| Formula | Functional | Remark | Metal gate effective work function [eV] |
|---|---|---|---|
| RuAg gate on amorphous HfO2 | ML-r2SCAN | a learned potential made the glass; this method failed a lab check | 4.06 |
| crystalline HfRe on amorphous HfO2 | ML-r2SCAN | a learned potential made the glass; this method failed a lab check | 3.73 |